At the ML-HSE06 level, LiMg14Al5SiO24 (P-1) shows an estimated band gap with SOC of 6.75 eV.

According to ML-r2SCAN, trigonal Ca14Sc2Sn7RuAu21 (P3m1) has an estimated band gap with SOC of 0.00 eV.